Machine-learning estimates, not calculations

At the ML-r²SCAN+rVV10 level, tetragonal CoPt (001) deposited on orthorhombic Cu3Sn (100) shows an ideal work of separation of 3.46 J/m2.
At the ML-r²SCAN+rVV10 level, monoclinic MoO2 (010) deposited on B2 VTc (111) shows an ideal work of separation of 3.13 J/m2.
According to ML-r²SCAN+rVV10, L10 NbIr (110) deposited on cubic CsAu (110) (remark: this method failed a lab check: work of separation) has an ideal work of separation of 1.48 J/m2.
At the ML-r²SCAN+rVV10 level, Pn-3m SiC2N4(100) on Fm-3m K2O(110) shows an ideal work of separation of 1.06 J/m2.